formula, method, contact potential [eV]
monoclinic Sr2Ru3O10(10-1) on a bcc Na(111) substrate, ML-r2SCAN+rVV10, 2.8
P63/mmc Ti3Al(10-10) on Pa-3 CoS2(100), ML-r2SCAN+rVV10, -1.2
TaN(11-20) (P-62m) on an orthorhombic ZrGe2(010) substrate, ML-r2SCAN+rVV10, 2.3
tetragonal NbP(001) on a cubic Nb3Pt(100) substrate, ML-r2SCAN+rVV10, -0.1
Chevrel-phase Mo3Te4(10-11) on a rhombohedral Zr3O(0001) substrate, ML-r2SCAN+rVV10, 0.7
1T'-MoTe2(001) on a Pu2C3-type Y2C3(100) substrate, ML-r2SCAN+rVV10, 1.9
"orthorhombic IrGe(001) on a monoclinic Co2Al9(001) substrate, fit 2", ML-r2SCAN+rVV10, 0.4
tetragonal Sn(110) on a CsCl-type NdZn(110) substrate, ML-r2SCAN+rVV10, 1.2
cubic CoSi(111) on a cubic YH2(111) substrate, ML-r2SCAN+rVV10, 2.1
"orthorhombic TiGe2(111) on a tetragonal Y2BiO2(101) substrate, fit 4", ML-r2SCAN+rVV10, 1.3
"bcc Cr(111) on a cubic ZrRu(100) substrate, fit 4", ML-r2SCAN+rVV10, -0.4
fcc Cu(111) on a 1T-PdTe2(0001) substrate, ML-r2SCAN+rVV10, 0.1